Within ML-r2SCAN, Ag$_{10}$Sc$_{8}$TiZr (I-42m) is found to have a reflectivity at 633 nm of 50.0 %.
Within ML-r²SCAN+rVV10, InPt$_{2}$Te$_{4}$Zn (Cm) is found to have a reflectivity at 633 nm of 41.7 %.
Ba8Al8CuRh7 (R-3m) was studied in ML-r²SCAN+rVV10, where its reflectivity at 633 nm equals 49.0 %.
Within ML-r2SCAN, Co$_{3}$RhZr$_{4}$ (R-3m) is found to have a reflectivity at 633 nm of 47.3 %.
Within ML-r2SCAN, Y2ZnGa (Fm-3m) is found to have a reflectivity at 633 nm of 56.7 %.
Within ML-r2SCAN, Ba8PdAu4 (Immm) is found to have a reflectivity at 633 nm of 61.2 %.
Within ML-r2SCAN, PdSn$_{2}$V (P4/mmm) is found to have a reflectivity at 633 nm of 56.1 %.
Within ML-r2SCAN, Pd$_{8}$SbSc$_{2}$ (C2/m) is found to have a reflectivity at 633 nm of 51.9 %.